Estimated by a model fitted to DFT

estimated HSE06 predicts that a vacancy left by a missing O atom as a nearest neighbour of C at a site normally held by O in alpha-quartz GeO2 has a binding energy associated with C_O(-1) + v_O(0) → C_O–v_O(-1) of 1.09 eV.
surrogate HSE06 gives an extra Li atom between lattice sites with a single Zr atom replacing Ga as its nearest neighbour in monoclinic Ga2O3 an association energy for Zr_Ga(+1) + Li_i(+1) → Zr_Ga–Li_i(+2) of -0.39 eV.
estimated HSE06 gives the Li_B-V_N pair in bulk hexagonal BN a binding energy of the complex formed via Li_B(0) + v_N(+1) → Li_B–v_N(+1) of 3.75 eV.
estimated HSE06 predicts that interstitial F next to interstitial Li in diamond cubic Si (space group Fd-3m) has a neutral complex dissociation energy of 1.57 eV.
estimated HSE06 predicts that a complex of arsenic on the boron site and an extra, interstitial fluorine atom in zinc-blende BAs has a fixed-charge binding energy (q = 0) of 0.81 eV.
estimated HSE06 predicts that the Ti_W substitutional defect adjacent to a single Nb atom replacing W in bulk 2H-WS2 has a binding energy evaluated at the valence band's top of -0.07 eV.
ML-estimated HSE06 gives a nearest-neighbor pair of a Fe interstitial and substitutional Si on the Ga sublattice in wurtzite GaN (space group P63mc) a reaction energy gain for Si_Ga(+1) + Fe_i(+2) → Si_Ga–Fe_i(+3) of -1 eV.
ML-HSE06 gives Ga substituting for O paired with N in place of one O atom in cubic In2O3 a neutral-state association energy of 1.99 eV.
ML-predicted HSE06 gives Hf on Si's site next to Sb on Si's site in α-quartz SiO2 a binding energy for all-neutral constituents of 0.18 eV.
surrogate HSE06 predicts that a missing zinc atom next to a Co_i interstitial in wurtzite ZnO has a stabilization energy of the pair in v_Zn(0) + Co_i(+2) → v_Zn–Co_i(+2) of 3.22 eV.
estimated HSE06 predicts that the first-neighbour pair formed by a single F interstitial and one B atom in place of a host Cd atom in zinc-blende CdTe (space group F-43m) has a binding energy (positive if they attract) (B_Cd(+1) + F_i(-1) → B_Cd–F_i(0)) of 0.51 eV.
estimated HSE06 predicts that Sc on Zr's site next to W on Zr's site in monoclinic ZrO2 (space group P21/c) has a fixed-charge binding energy for Sc_Zr(-1) + W_Zr(+1) → Sc_Zr–W_Zr(0) of 0.31 eV.
ML-HSE06 predicts that C in place of one Mg atom next to a H_i interstitial in rock-salt MgO has an association energy for C_Mg(0) + H_i(-1) → C_Mg–H_i(-1) of 3.99 eV.
ML-estimated HSE06 gives a complex of the Te_O substitutional defect and one Ag atom in place of a host Be atom at nearest-neighbour separation in wurtzite BeO a pair binding energy (Ag_Be(-1) + Te_O(-2) → Ag_Be–Te_O(-3)) of 0.7 eV.
ML-estimated HSE06 predicts that the C_N-K_Al pair in wurtzite AlN has a binding energy in the neutral charge state of 1.57 eV.
ML-HSE06 predicts that Si replacing a Hf atom beside substitutional Be on the Hf sublattice in monoclinic HfO2 (space group P21/c) has a binding energy with pair and constituents neutral of 1.28 eV.